Learned estimates of DFT results (not first-principles results)

Calculations on crystalline AlHf on amorphous Al2O3 with ML-r2SCAN (remark: a learned potential made the glass) yield an unrelaxed work of separation of 2.9 J/m^2.
Calculations on a largely disordered ReTl gate on amorphous ZrO2 with ML-r2SCAN (remark: a learned potential made the glass) yield an unrelaxed work of separation of 0.6 J/m^2.
Calculations on GaNi on amorphous SiO2 with ML-r2SCAN (remark: a learned potential made the glass) yield an unrelaxed work of separation of 0.1 J/m^2.
With ML-r2SCAN, we obtain for an AgOs gate on amorphous HfO2 (remark: a learned potential made the glass) an unrelaxed work of separation of 0.7 J/m^2.
With ML-r2SCAN, we obtain for PdTc on amorphous Al2O3 (remark: a learned potential made the glass) an unrelaxed work of separation of 1.2 J/m^2.
Calculations on a crystalline Hf3Tl gate on amorphous ZrO2, interfacial oxygen 7 nm⁻² with ML-r2SCAN (remark: a learned potential made the glass) yield an unrelaxed work of separation of 3.6 J/m^2.
With ML-r2SCAN, we obtain for a largely disordered Al3La gate on amorphous ZrO2, interfacial oxygen 2 nm⁻² (remark: a learned potential made the glass) an unrelaxed work of separation of 2.9 J/m^2.
Calculations on a crystalline Ti3NbC4 gate on amorphous Al2O3 with ML-r2SCAN (remark: a learned potential made the glass) yield an unrelaxed work of separation of 1.1 J/m^2.